compound & method & remark & result \\
\hline
amorphous Sb92Mg8 oxide & ML-DFT (r2SCAN) & a learned potential made the glass & predicted electronic band gap taking tail states into account 2.36 eV \\
a-Si₀.₆₉Ta₀.₃₁OxNy (N/(N+O) = 0.18) & ML-hybrid DFT (HSE06) & a learned potential made the glass & predicted electronic band gap taking tail states into account 3.64 eV \\
a-Si₀.₈₆Mg₀.₁₄OxNy (N/(N+O) = 0.37) & ML-DFT (r2SCAN) & a learned potential made the glass & predicted electronic band gap taking tail states into account 3.53 eV \\
a-Ge₃₃Se₆₂Si₅ & ML-hybrid DFT (HSE06) & a learned potential made the glass & predicted band gap E_g excluding band-tail states 2.16 eV \\